Ti4Zn2Sn7O24 (I4mm) | ML-HSE06 | estimated smallest direct band-gap energy E_g,dir: 3.60 eV
trigonal LaCuTe₂ (P3m1) | ML-r2SCAN | estimated smallest direct band-gap energy E_g,dir: 1.57 eV
Tl2ZrBr6 (R-3) | ML-r2SCAN+rVV10 | estimated smallest direct band-gap energy E_g,dir: 3.04 eV
tetragonal AgCoPdO₄ (I4₁/a) | ML-r2SCAN+U | estimated smallest direct band-gap energy E_g,dir: 0.78 eV
triclinic C₈H₁₄Cl₂F₂O₂Pd (P1̄) | ML-r2SCAN+rVV10 | estimated smallest direct band-gap energy E_g,dir: 2.62 eV
BaMgNi4V4O16 (I-4c2) | ML-HSE06 | estimated smallest direct band-gap energy E_g,dir: 4.34 eV
Cs3NaLi3TlB20O34 (P-1) | ML-r2SCAN | estimated smallest direct band-gap energy E_g,dir: 4.91 eV
CH7F5As4Zr (Pnma) | ML-HSE06 | estimated smallest direct band-gap energy E_g,dir: 3.61 eV
orthorhombic Hf₂O₃S (Pcca) | ML-HSE06 | estimated smallest direct band-gap energy E_g,dir: 3.61 eV
Sc2O2S (I4/mmm) | ML-r2SCAN | estimated smallest direct band-gap energy E_g,dir: 2.94 eV
monoclinic Cu₂WTe₄ (C2/c) | ML-HSE06 | estimated smallest direct band-gap energy E_g,dir: 0.87 eV
orthorhombic PbSbO₂I (Cmc2₁) | ML-HSE06 | estimated smallest direct band-gap energy E_g,dir: 2.98 eV
PbFCl-type HoSF | ML-r2SCAN (remark: 4f levels left out) | estimated smallest direct band-gap energy E_g,dir: 1.62 eV
monoclinic InCrO₄F (C2/m) | ML-HSE06 | estimated smallest direct band-gap energy E_g,dir: 3.96 eV
monoclinic GdPtF₇ (P2₁/c) | ML-r2SCAN | estimated smallest direct band-gap energy E_g,dir: 2.95 eV
orthorhombic InSb(V₂O₇)₂ (Pna2₁) | ML-HSE06 | estimated smallest direct band-gap energy E_g,dir: 4.05 eV
InTiSbO6 (Pbcm) | ML-HSE06 | estimated smallest direct band-gap energy E_g,dir: 4.06 eV
triclinic (O₂)AsF₆ (P1̄) | ML-r2SCAN+rVV10 | estimated smallest direct band-gap energy E_g,dir: 1.87 eV
triclinic TlBi₁₁O₆F₂₄ (P1) | ML-r2SCAN+rVV10 | estimated smallest direct band-gap energy E_g,dir: 3.18 eV
ZnGaFeGeN4 (Pc) | ML-HSE06 | estimated smallest direct band-gap energy E_g,dir: 2.89 eV
monoclinic KAg₂GaF₆ (P2₁/c) | ML-r2SCAN | estimated smallest direct band-gap energy E_g,dir: 2.52 eV
RbMo3Cl7 (C2/c) | ML-r2SCAN+U+rVV10 | estimated smallest direct band-gap energy E_g,dir: 3.28 eV
triclinic Rb₂B₂Ti₃O₁₀ (P1̄) | ML-r2SCAN+U | estimated smallest direct band-gap energy E_g,dir: 3.45 eV
orthorhombic CaMg₃Ti₄O₁₂ (Immm) | ML-HSE06 | estimated smallest direct band-gap energy E_g,dir: 4.06 eV